- strontium zirconium niobium oxide (Sr2ZrNb4O9) [P4/mmm], neutral V_O defect, O-rich chemical potentials: ML-DFT (r2SCAN) formation energy 6.00 eV
- c-BN (110)–ZrIr2 interface: ML-r²SCAN with HSE06 band edges (remark: this method failed a lab check) electron barrier 2.91 eV
- strontium iridium phosphide (SrIrP) [P63/mmc], (10-12) slab: ML-r²SCAN+rVV10 work function 3.42 eV
- amorphous Ti0.9Sr0.1O1.63N0.18 on GaN: ML-r²SCAN with hybrid band edges (remark: a learned potential made the glass; this method failed a lab check) electron barrier 0.61 eV
- gallium yttrium sulfide (GaY3S6) [P3], T = 300 K: ML-DFT (r2SCAN) isotopically pure lattice thermal conductivity 2.27 W/(m K)
- Sc3W–HfO2 interface: ML-DFT (r2SCAN) (remark: a learned potential made the glass; this method failed a lab check) effective work function 3.34 eV
- amorphous As27Ge17Sb12S25Se19: an ML model of a learned potential density 4.13 g/cm³
- film of Pd (001) on CaO (110): ML-r²SCAN+rVV10 with HSE06 band edges electron barrier 2.76 eV
- film of Na (110) on CaTiO3 (100): ML-r²SCAN+rVV10 (remark: this method failed a lab check) work of separation 0.86 J/m²
- crystalline Ca3ZrC4–ZrO2 interface, interfacial oxygen 4.5 nm⁻²: ML-DFT (r2SCAN) (remark: a learned potential made the glass; this method failed a lab check) effective work function 3.51 eV
- Ti11Co4In9 [Cmmm], (100) surface: ML-DFT (r2SCAN) work function 4.19 eV
- O2Sb3Xe2F19 [P-1]: ML-r²SCAN+rVV10 hole mass 30.7 m_e
- a-(Al2O3)0.458(ZrO2)0.275(BaO)0.198(La2O3)0.069: ML-r²SCAN+rVV10 (remark: a learned potential made the glass) formation energy -3.38 eV/atom
- magnesium platinum indium boride (Mg2Pt4In2B) [I4/mmm]: ML-DFT (r2SCAN) bulk modulus 135 GPa
- CsTmGaCoS5 [P-1]: ML-r²SCAN+rVV10 electron effective mass 2.9 electron masses
- Mg2Ni4Pd5Pb [Amm2], (011) surface: ML-DFT (r2SCAN) surface energy 1.36 J/m²